Calculated results with some random noise added

ZrO2 [P21/c], Fe on interstitial sites in charge state 0, monoclinic, unpaired electrons: 2
functional: approximate r2SCAN
rate-limiting migration barrier (within the (1 0 0) plane): 1.81 eV

In2O3, Fe_In with a neighbouring V_In [-3], bixbyite, unpaired electrons: 5
functional: approximate r2SCAN
energy barrier for diffusion (excluding formation) (in all three dimensions): 1.29 eV

Si [Fd-3m], Ta_int with charge 0, diamond-cubic, unpaired electrons: 1
functional: approximate HSE06
remark: If the spin changes on the way, to 3 unpaired electrons, the barrier in r2SCAN could be as low as 2.43 eV; If the spin changes on the way, to 3 unpaired electrons, the barrier in HSE06 could be as low as 2.36 eV
migration barrier (in all three dimensions): 2.57 eV

Ge, diffusing Ti interstitials in the +1 charge state, diamond-cubic, unpaired electrons: 3
functional: approximate HSE06
energy barrier for diffusion (excluding formation) (in all three dimensions): 1.02 eV